These calculated values have been blurred a little, so none is exact.

For a system consisting of Si/Ge0.21875Si0.78125 on Si0.5Ge0.5(001), the approximate HSE06 with spin–orbit coupling CBO (Si0.78125Ge0.21875 relative to Si) is 0.45 eV.
[approximate HSE] The ΔE_m for 3D migration for Al_i migration in zinc telluride (F-43m, #216, zinc-blende, charge state +1) is about 1.16 eV.
We consider W on In's site next to Zn on Ga's site in InGaZnO4 (P2/m, an ordered alloy), for which the approximate HSE E_bind for neutral pair from neutral constituents (positive means attraction) is 1.51 eV.
The CBO (Hg0.6875Zn0.3125S0.25Se0.75 relative to Cd0.9375Mg0.0625S) obtained with approximate HSE06 with spin–orbit coupling for Mg0.0625Cd0.9375S/Hg0.6875Zn0.3125S0.25Se0.75 on InP(001) is about -0.79 eV.
Note that the approximate HSE transition level ε(+2/0) measured from the VBM for a substitutional Fe impurity at the Ga site paired with a substitutional S impurity at the O site in β-gallium oxide (C2/m, #12) is about 1.55 eV.
Approximate HSE | Na as an interstitial at the interface of Si0.5Ge0.5 on Si(001) (1.69×10¹⁴ per cm²) (remark: the alloy is an ordered stand-in) | partition energy in Si0.5Ge0.5 relative to Si | -0.3 eV
What does approximate r²SCAN give for the energy of the lowest-lying structure found with net charge 0 and pair distance 4.5 Å, referenced to the closest pair of Be on Ga's site next to Ge on Ga's site in wurtzite GaN (P63mc)? about 0.2 eV.
Turning to Ni_i migration in YAG (Ia-3d, #230, garnet, charge state +2, unpaired electrons: 2), the approximate HSE ΔE_m for 3D migration amounts to about 1.1 eV.
In approximate HSE, the E_bind for Al_Zr^{-1} + Sc_Zr^{-1} -> (Al_Zr-Sc_Zr)^{-2} (positive means attraction) associated with a substitutional Al impurity at the Zr site paired with a substitutional Sc impurity at the Zr site in baddeleyite (zirconia) is 0.1 eV.
As for Tm on β-Ga2O3(-201) (remark: this method failed its lab check; 4f levels left out), the electron barrier height with approximate r²SCAN with HSE06 band edges comes out at -0.2 eV.
The entry for a substitutional La impurity at the Hf site paired with a substitutional N impurity at the O site in HZO (Pc, #7, alloy in an ordered configuration) records the approximate HSE metastable transition level ε(-1/-2) measured down from the CBM as 3.63 eV.
